Properties predicted by machine learning for known or invented materials (not simulated directly)

Task: estimate the ML-r2SCAN+rVV10 result for the Zn2SiO4(11-20)/AgAlSe2(101) interface (remark: this method failed a lab check).
Answer: interfacial work of separation 1.2 J/m²

Q: What does ML-r2SCAN+rVV10 give for K2SrMgCl6 (space group P2_1/c, no. 14)?
A: The CBM effective mass is 0.4 mₑ.

Task: estimate the ML-r2SCAN+rVV10 result for 1L GaS contacted by Pt(110).
Answer: ideal work of separation (unrelaxed) 1.3 J/m²

Q: What does ML-r2SCAN+rVV10 give for ZrO2–HfO2–Nb2O5 glass (44.3 mol% ZrO2, 42 mol% HfO2, 13.6 mol% Nb2O5) (remark: a learned potential made the glass)?
A: The Young modulus is 126 GPa.

Task: estimate the ML-r2SCAN with HSE06 band edges result for Fe substituting for Zr in Zr2N2Se (space group P6_3/mmc, no. 194) (in the growth that favours it most) (remark: further charges may be stable).
Answer: E_form (E_F at midgap) 2.7 eV

Task: estimate the ML-DFT-HSE06 result for Na2BeGeO4 (space group P2_1/c, no. 14).
Answer: modulus of rigidity 47 GPa

Task: estimate the ML-r2SCAN+rVV10 with HSE06 band edges result for Au(111) deposited on Pb3O4(100) (remark: this method failed a lab check).
Answer: Schottky barrier height for electrons 0.2 eV

Task: estimate the ML model of a learned potential result for Ga9As28Sb26Se37 glass (at.%).
Answer: density (d) 5.2 g/cm³

Q: What does ML-RPBE give for a (111)-oriented HfPd surface (space group P4/nmm, no. 129)?
A: The E_ad of H using RPBE is -0.6 eV.

Task: estimate the ML-r2SCAN+rVV10 result for amorphous Pt52Ba43Nb5 oxide (remark: a learned potential made the glass).
Answer: Young modulus 43 GPa

Task: estimate the ML-r2SCAN with HSE06 band edges result for Ta5As4 on GaN(0001) (remark: this method failed a lab check).
Answer: Schottky barrier height for electrons 0.6 eV

Q: What does ML-DFT-r2SCAN give for the (10-11) surface of Zr4TeSe (space group P312)?
A: The specific surface energy is 1.2 J/m².

Q: What does ML-DFT-r2SCAN give for the interface between Sc3In and BP(001)?
A: The interface energy per unit area is -0.3 J/m².

Q: What does ML-DFT-r2SCAN give for La12VZn9Co3Ru6 (space group P4mm, no. 99)?
A: The estimated E_gap is 0.0 eV.

Task: estimate the ML-DFT-r2SCAN result for the neutral O vacancy in lithium beryllium phosphate (LiBePO4) (space group I-4, no. 82) (O-rich).
Answer: E_f 5.4 eV

Q: What does ML-DFT-r2SCAN give for Li2NbVS4 (space group P-6m2, no. 187) (at 300 K)?
A: The κ_lat without phonon-isotope scattering is 10 W m⁻¹ K⁻¹.

Task: estimate the ML-HSE06 + spin-orbit coupling result for the Ge/Si1−xGex (x = 0.46875) interface, (001) orientation, at the in-plane lattice constant of Si0.5Ge0.5 (remark: this method failed a lab check).
Answer: valence band offset of Ge with respect to Si0.53125Ge0.46875 0.5 eV

Q: What does ML-HSE06 + spin-orbit coupling give for In0.9375Al0.0625As0.875Sb0.125/GaAs0.0625Sb0.9375 on In0.75Al0.25As(001) (remark: this method failed a lab check)?
A: The conduction band offset of GaAs0.0625Sb0.9375 with respect to In0.9375Al0.0625As0.875Sb0.125 is 0.8 eV.

Task: estimate the ML-r2SCAN+rVV10 result for ScSb3Te6 (space group P-31c, no. 163).
Answer: bulk modulus K 29 GPa

Q: What does ML-DFT-r2SCAN give for a (0001)-oriented Rb2Pu6Se6S3 surface (space group P-31m, no. 162)?
A: The electron work function is 1.5 eV.

Task: estimate the ML-DFT-r2SCAN result for TaAl3 on SiGe(110).
Answer: interface energy per unit area 1.2 J/m²

Task: estimate the ML-DFT-r2SCAN result for a dilute solid solution of gallium in palladium (Pd).
Answer: solution energy E_sol (elemental solute reference) -2.0 eV

Task: estimate the ML-r2SCAN with HSE06 band edges result for N substituting for O in Pb2TiO4 (space group P2_1/c, no. 14) (remark: further charges may be stable).
Answer: (+1/0) charge transition level above the VBM 0.9 eV

Task: estimate the ML-r2SCAN+rVV10 result for a (100)-oriented Cu2SrGeTe2Se2 surface (space group C2, no. 5) (from the bulk band edges).
Answer: ionization potential (IP) 4.5 eV

Task: estimate the ML-DFT-r2SCAN result for non-crystalline Co71Hf9B20 (at.%) (remark: a learned potential made the glass).
Answer: mass per unit volume 9.4 g/cm³

Task: estimate the ML-DFT-r2SCAN result for SrW2In2 (space group C2/m, no. 12).
Answer: bare plasma frequency ω_pl 3.2 eV

Task: estimate the ML-DFT-r2SCAN result for Li2CdTiO4 (space group I-42m).
Answer: average lattice thermal conductivity κ_L at 300 K without isotope scattering (Boltzmann transport equation, r2SCAN) 9 W m⁻¹ K⁻¹

Q: What does ML-r2SCAN+U give for CrSn2O5 (space group P-1) (at 300 K)?
A: The κ_lat without phonon-isotope scattering is 9 W m⁻¹ K⁻¹.

Q: What does ML-DFT-r2SCAN give for the (110) surface of TiRuPt (space group Cm)?
A: The electron work function is 4.4 eV.

Task: estimate the ML-r2SCAN+U result for Mn2SnSiO6 (space group C2/m).
Answer: formation energy from the elements -2.3 eV/atom

Task: estimate the ML-r2SCAN with HSE06 band edges result for the interface between InBi and InGaAs2(001) (remark: this method failed a lab check).
Answer: Schottky barrier height for electrons 0.1 eV

Task: estimate the ML-HSE06 + spin-orbit coupling result for the MgS/In0.5Al0.1875Ga0.3125P interface, (001) orientation, at the in-plane lattice constant of GaAs (remark: this method failed a lab check).
Answer: conduction band offset of In0.5Al0.1875Ga0.3125P with respect to MgS -0.3 eV